# ML estimates (not first-principles results)

Calculations on amorphous Ta53B24Mg23 oxide with ML-r²SCAN+rVV10 (remark: a learned potential made the glass) yield a mean cation coordination number of 5.02.
With ML-r²SCAN+rVV10, we obtain for a-Zn19Sn12.5Si4.4Ga4.4O59.6 (remark: a learned potential made the glass) a mean cation coordination number of 4.80.
Calculations on a-Si22.2La12.2Zn1.4O64.2 with ML-r²SCAN+rVV10 (remark: a learned potential made the glass) yield a mean cation coordination number of 5.08.
With ML-r²SCAN+rVV10, we obtain for a-Sn28.6Ga3W1.7O66.7 (remark: a learned potential made the glass) a mean cation coordination number of 5.78.
With ML-r²SCAN+rVV10, we obtain for amorphous Fe47La44Ti9 oxide (remark: a learned potential made the glass) a mean cation coordination number of 5.91.
Calculations on a-Zr16.8W9Y5.3O68.8 with ML-r²SCAN+rVV10 (remark: a learned potential made the glass) yield a mean cation coordination number of 6.16.
With ML-r²SCAN+rVV10, we obtain for amorphous Ge58Zn21In21 oxide (remark: a learned potential made the glass) a mean cation coordination number of 4.65.
With ML-r²SCAN+rVV10, we obtain for a-Si24.6Ca19.4O30.8N25.2 (remark: a learned potential made the glass) a mean cation coordination number of 4.90.